Machine-learning estimates, not calculations

compound & symmetry & system & functional & remark & result \\
\hline
baddeleyite (O$_{2}$Zr) & - & I$_\text{O}$-Ti$_\text{Zr}$ associate & surrogate HSE06 hybrid DFT & - & pair binding energy for Fermi level at the host's own trapped hole's level (energy released on pairing) 1.09 eV \\
corundum Al$_{2}$O$_{3}$ & R$\bar{3}$c & interstitial phosphorus (P$_\text{i}$) diffusion, +1 charge state & ML-predicted r2SCAN meta-GGA & - & migration barrier 1.89 eV \\
monoclinic HfO2 & P21/c & F on O's site next to interstitial Li & ML-HSE06 hybrid DFT & shallow levels aren't counted & ε(0/2-) − E$_{v}$ 5.61 eV \\
wurtzite AlN & P63mc & P on Al's site next to interstitial vanadium (V, which isn't a vacancy) & ML-HSE06 hybrid DFT & shallow levels aren't counted & ε(2-/3-) − E$_{v}$ 5.46 eV \\